Values estimated by a neural network for real and hypothetical materials.

With ML-r²SCAN, we obtain for Sc16CrGe15O56 (R-3m) (at 300 K) an isochoric heat capacity per unit volume of 2.91 MJ/(m³ K). With ML-r2SCAN with HSE06 band edges, we obtain for N on O's site in In2TiO5 (Pnma) (in the growth that favours it most) (remark: further charges may be stable) a defect formation energy at the valence band maximum (q = -1) of 4.73 eV. With ML-r2SCAN+rVV10 and r2SCAN, we obtain for Bi3HoS6 (R3m) a maximum longitudinal piezoelectric modulus e of 0.81 C m⁻². With ML-r2SCAN+rVV10, we obtain for TlH2ICl8 (P-1) a predicted minimum direct band gap of 2.22 eV.